Surrogate-model predictions for materials that may not exist (not first-principles results).

crystal	space group	case	functional	remark	result
molybdenum	I-43m	dilute Sr solute	ML-DFT-r2SCAN	-	solution energy relative to the elemental solute 5.04 eV
Na3SrCO7V	P21	-	ML-DFT-r2SCAN	-	electronic dielectric constant 2.68
LiInC2O6	R-3	-	ML-DFT-r2SCAN	-	static relative permittivity 8.5
RuSr2BaO6	P21/c	(11-1) slab	ML-DFT-r2SCAN	-	ΔE_NH3* (r2SCAN) -1.00 eV
Hf–Nb–Si amorphous alloy (85 at.% Hf, 2 at.% Nb and 13 at.% Si)	-	-	ML-DFT-r2SCAN	a learned potential made the glass	ΔE_f -0.10 eV/atom
TlHf9TaO21	P-1	-	ML-DFT-r2SCAN	-	average electron effective mass 4.4 m0
C7H14O6	C2	(110) slab	ML-DFT-r2SCAN	-	specific surface energy 0.14 J m-2
SiO2(001) (P41212)/BeSe(100) (F-43m) stack	-	-	ML-r2SCAN+rVV10 with HSE06 band edges	-	VBO (film relative to the substrate) -3.09 eV
Mg19GeSe6S14	I4/m	-	ML-r2SCAN+rVV10	-	estimated bandgap energy 2.32 eV
Ti3Se4(11-20) (P63/m)/Al2O3(0001) (R-3c) stack	-	-	ML-r2SCAN+rVV10	this method failed a lab check	work of separation W_sep 0.59 J m-2
TiN(100) (Fm-3m)/AgAlSe2(103) (I-42d) stack	-	-	ML-r2SCAN+rVV10	this method failed a lab check	work of separation W_sep 0.86 J m-2
ZrLa/a-ZrO2 stack	-	-	ML-DFT-r2SCAN	a learned potential made the glass	work of separation with slabs frozen at the interface geometry 3.61 J m-2
a-SiYON (24.5 at.% Si, 11.5 at.% Y, 59.5 at.% O and 4.5 at.% N)	-	-	ML-DFT-r2SCAN	a learned potential made the glass	estimated bandgap energy with band tails included 4.14 eV
CdMgSe2	P-4m2	Li-for-Mg substitution, under the most favorable growth conditions for the defect	ML-r2SCAN+rVV10 with HSE06 band edges	further charges may be stable	defect formation energy at mid-gap 0.35 eV
Hg2GeSiP4	I-4	(110) slab	ML-RPBE	-	ΔE_NH* (RPBE) 0.03 eV
Al2Ca3Ge3O12 garnet	-	-	ML-r2SCANh	-	electronic dielectric constant 3.21
Zn3Al2Sm	P6/mmm	-	ML-DFT-r2SCAN	-	intrinsic resistivity at 300 K 18.8 μΩ cm
ScIr2 deposited on 6H-SiC(0001)	-	-	ML-DFT-r2SCAN	-	γ_int 0.94 J m-2
Si0.71875Ge0.28125/In0.25Ga0.75As on In0.8125Al0.1875P(001)	-	-	ML-HSE06 + spin-orbit coupling	this method failed a lab check	VBO (first layer relative to the second layer) 0.13 eV
LaZn(110) (Pm-3m)/ScAlO3(100) (Pnma) contact	-	-	ML-r2SCAN+rVV10 with HSE06 band edges	this method failed a lab check	E_c − E_F at the interface 1.82 eV
C26H39Cl2DyBr2O4	C2	-	ML-DFT-HSE06	4f levels left out	estimated bandgap energy 5.04 eV
GaNi3	P4/n	-	ML-DFT-r2SCAN	-	formation energy from the elements -0.25 eV/atom
Y3ScH4C4O16	P-1	-	ML-DFT-r2SCAN	-	hole effective mass m_p* 10.0 m0
Ti2BeO3	P-62m	(11-21) slab	ML-r2SCAN+U	-	ionization potential (IP) 3.50 eV
amorphous As5Ge6S58Al31	-	-	ML-r2SCAN with HSE06's shift	a learned potential made the glass; this method failed a lab check	estimated Tauc gap energy E_T 2.75 eV
SrGa2Te4	I4/m	-	ML-DFT-HSE06	-	electronic dielectric constant 7.95
Zr(0001)/1L-HfSe2 junction	-	-	ML-r2SCAN+rVV10 with HSE06 band edges	this method failed a lab check	E_c − E_F at the interface 0.23 eV
Gd2Ir3Si	P63/mmc	(10-10) surface	ML-DFT-r2SCAN	-	specific surface energy 1.80 J m-2
elemental silver	P63/mmc	dilute Au solute	ML-DFT-r2SCAN	-	solution energy relative to the elemental solute -0.05 eV
InAs0.5625P0.4375/AlAs0.5Sb0.5 on In0.9375Al0.0625P(110)	-	-	ML-HSE06 + spin-orbit coupling	this method failed a lab check	VBO (first layer relative to the second layer) -0.03 eV
Zn(0001) on In2O3(110) (bixbyite structure)	-	-	ML-r2SCAN+rVV10 with HSE06 band edges	-	E_c − E_F at the interface -0.18 eV
Pt3VY2Si4	P-4m2	-	ML-DFT-r2SCAN	-	plasma frequency 2.56 eV